Learned estimates of DFT results (not calculations).

crystal; symmetry; theory; E_form [eV per atom]
LaNb₂Ru₂; C2/m; ML-r2SCAN meta-GGA; -0.2